{"formula": "tetragonal SrGa4(103) contact to orthorhombic magnesium tetraboride (100)", "xc": "ML-r2SCAN+rVV10 with HSE06 band edges", "remark": "this method failed a lab check", "electron Schottky barrier [eV]": 1.05}
{"formula": "Cs3GaCu2MoAt6O4", "sg": "I-4", "case": "neutral vacancy on the Cu sublattice, under copper-rich conditions", "xc": "ML-r2SCAN+rVV10", "E_f [eV]": 0.40}
{"formula": "Ag2InGaTe4 (silver indium gallium telluride)", "sg": "I-4", "case": "F dopant on a Te site, at the defect's most favorable μ limit", "xc": "ML-r2SCAN+rVV10 with HSE06 band edges", "remark": "further charges may be stable", "defect formation energy at mid-gap [eV]": 1.81}
{"formula": "RaNbSbO6", "sg": "Cmc21", "case": "vacancy on the Sb sublattice", "xc": "ML-DD-RSH-CAM", "remark": "further charges may be stable", "acceptor level (0/-1) above Ev [eV]": 2.85}
{"formula": "SiGe2C3", "sg": "C2/m", "xc": "ML-r²SCAN", "optical dielectric constant calculated with r2SCAN": 7.33}
{"formula": "Y6Ge4SiTe", "sg": "Cmcm", "case": "neutral vacancy on the Te sublattice, under tellurium-rich conditions", "xc": "ML-r²SCAN", "E_f [eV]": 4.04}
{"formula": "Eu3ErLu2Sb2O14", "sg": "Imma", "xc": "ML-r²SCAN", "mh* [m0]": 4.2}
{"formula": "RbK2InAs2", "sg": "Cmce", "case": "neutral K vacancy, K-rich", "xc": "ML-r2SCAN+rVV10", "E_f [eV]": 1.67}
{"formula": "AgMg3Se4", "sg": "P-1", "case": "(1-21) surface", "xc": "ML-r²SCAN", "γ_surf [J/m^2]": 0.39}
{"formula": "CaAlGeN3", "sg": "P21", "case": "(001) surface, from the bulk band edges", "xc": "ML-HSE", "IP [eV]": 5.80}
{"formula": "TiCuNiIr4Pd", "sg": "P-31m", "xc": "ML-r²SCAN", "intraband plasma frequency [eV]": 4.48}
{"formula": "Ca2HfSnBN5", "sg": "R-3m", "xc": "ML-HSE", "predicted band gap [eV]": 2.27}
{"formula": "amorphous SiYAlOx (Si:Y:Al = 37:32:31)", "xc": "ML-r2SCAN+rVV10", "remark": "a learned potential made the glass", "formation energy E_f [eV per atom]": -3.35}
{"formula": "hexagonal zirconium(0001) contact to cubic potassium zinc fluoride (100)", "xc": "ML-r2SCAN+rVV10 with HSE06 band edges", "remark": "this method failed a lab check", "electron Schottky barrier [eV]": 1.47}
{"formula": "NiPtCl6 (nickel platinum chloride)", "sg": "P-31c", "case": "Ni_i migration, ion charge: 2, path: the easiest", "xc": "ML-r2SCAN+U+rVV10 on a learned potential's paths", "Em [eV]": 1.43}
{"formula": "RbGd2CuSeS3", "sg": "Cmcm", "xc": "ML-r²SCAN", "static dielectric constant κ": 13.6}
{"formula": "titanium disilicide (010) [Cmcm] covered by cubic copper(110)", "xc": "ML-r2SCAN+rVV10", "remark": "this method failed a lab check", "separation work [J/m^2]": 3.38}
{"formula": "LiSrFeN2 (lithium strontium iron nitride)", "sg": "C2/m", "case": "(2 0 -1) slab", "xc": "ML-r²SCAN", "γ_surf [J/m^2]": 0.64}
{"formula": "MgHfTa2Al4 intermetallic", "sg": "Pmma", "case": "(2 0 1) slab", "xc": "ML-r²SCAN", "γ_surf [J/m^2]": 1.82}
{"formula": "Ca3Te2Se", "sg": "Immm", "xc": "ML-r2SCAN+rVV10", "mh* [m0]": 0.57}
{"formula": "Sc3Nb2FeO10", "sg": "P1", "xc": "ML-r2SCAN+U and HSE06", "ion-clamped dielectric constant": 4.90}
{"formula": "lead(111)/single-layer gallium(II) sulfide contact", "xc": "ML-r2SCAN+rVV10 with HSE06 band edges", "remark": "this method failed a lab check", "electron Schottky barrier [eV]": 0.45}
{"formula": "BePbCl6", "sg": "P1", "case": "(100) surface", "xc": "ML-r²SCAN", "γ_surf [J/m^2]": 0.04}
{"formula": "LaPd2Zn4", "sg": "P42/mnm", "xc": "ML-r²SCAN", "bulk modulus K [GPa]": 102}